These calculated values have been blurred a little, so none is exact

approximate HSE06 run on monoclinic HfO2, complex of substitutional strontium on the hafnium sublattice and titanium substituting for hafnium (remark: the host may rearrange around Sr_Hf–Ti_Hf(0); the host may rearrange around Sr_Hf(0)) finished: neutral complex dissociation energy = 0.93 eV
approximate HSE06 run on wurtzite AlN, nearest-neighbour configuration of the N vacancy and Zr at a site normally held by Al finished: pair binding energy (Zr_Al(-1) + v_N(-1) → Zr_Al–v_N(-2)) = 3.83 eV